Machine-learning estimates, not calculations

ML-predicted r2SCAN+rVV10 predicts that Fm-3m ZrC(100) on P6/mmm TaB2(10-11) has a work of separation of 2.26 J/m².

ML-predicted r2SCAN+rVV10 predicts that rhombohedral CuRhO2(10-14) on orthorhombic Ca3SiO(001) has a work of separation of 3.34 J/m².